Estimates, from a fitted model

GaP4Se8, ML-estimated E_g: 1.57 electron volts (RT)
Fe2Mn3O14Zr3, ML-estimated E_g: 2.04 electron volts (RT)